Properties predicted by machine learning for real and hypothetical materials (not simulated directly).

When Ac2 Br6 Ho1 S6 (space group C2/c, #15) is calculated with ML-r2SCAN+rVV10, the formation enthalpy is -1.69 eV atom⁻¹. When a-Ge3Si9Te41Se47 is calculated with an ML model of a learned potential, the dens. is 4.58 g/cm3. We ran ML-r2SCAN+rVV10 on F-43m BAs(100) on P4/mmm NbRu(111), fit 2 (remark: this method failed a lab check) and found that its work of separation per unit area is 3.83 J/m2. When Ir4WIn5 (space group P4/mmm) is calculated with ML-r2SCAN meta-GGA, the plasma frequency is 4.40 eV. When the BaZnOS (110) (Cmcm)/CaCN2 (01-12) (R-3m) heterojunction is calculated with ML-r2SCAN+rVV10 with HSE06 band edges, the VBO (BaZnOS relative to CaCN2) is 0.75 eV. We ran ML-r2SCAN meta-GGA on the (010) surface plane of Ag2 Mg1 S4 Si1 (space group Pc, #7) and found that its surface formation energy is 0.35 J/m2. We ran ML-r2SCAN+rVV10 on Na(110) on Al2O3(11−20) (corundum structure) (remark: this method failed a lab check) and found that its interface separation energy is 0.78 J/m2. When Ni3 Se4 (space group C2/m, #12) is calculated with ML-r2SCAN+U, the estimated E_gap is 0.00 eV. When a-Ta78Si9O4H9 (density 3.112 g/cm³) is calculated with ML-r2SCAN+rVV10 (remark: a learned potential made the glass), the per-atom formation energy is 0.22 eV atom⁻¹. We ran ML-r2SCAN with hybrid band edges on a-Pr0.5Sc0.5O0.91N0.39 on top of 3C-SiC (remark: a learned potential made the glass; this method failed a lab check; 4f levels left out) and found that its conduction-band offset ΔEc (Pr0.5Sc0.5O0.91N0.39 minus 3C-SiC) is 1.70 eV. When In0.3125Al0.6875As/Hg0.375Zn0.5Cd0.125S on GaAs(001) is calculated with ML-HSE06 + spin-orbit coupling (remark: this method failed a lab check), the CBO (Hg0.375Zn0.5Cd0.125S relative to In0.3125Al0.6875As) is -0.92 eV. When an Ir (111) contact to 1L-α-In2Se3 (octahedral In down) is calculated with ML-r2SCAN+rVV10, the Wad (unrelaxed) is 1.65 J/m2.